Throughout this document, values are a machine-learned model's estimates of what the named functional would produce, not calculations or measurements. Some random noise has been added.

For the N_i defect directly beside one Sn atom in place of a host Ge atom in SiGe, ordered as zinc blende (the real alloy is random), ML-estimated HSE06 gives the pair binding energy (neutral charge states, negative if unbound) as 0.4 eV.
The short answer is that the ML-estimated HSE06 neutral complex binding energy for HfSiO4 with Zn occupying one Hf site sitting right next to H on the O sublattice is 2.6 eV.
At the ML-estimated HSE06 level, the neutral binding energy (referenced to the two isolated neutral defects, positive if pairing is favoured) for the nearest-neighbour configuration of Mg at a site normally held by W and the V_S defect in bulk 2H-WS2 is 1.11 eV.
The ML-estimated r2SCAN work of separation after relaxation for an overlayer of Al(001) on TiSi2(001) (C49 structure) with B impurities at 3.2e14 cm⁻² at the buried interface (remark: not checked against measurements) is 2.0 J/m².
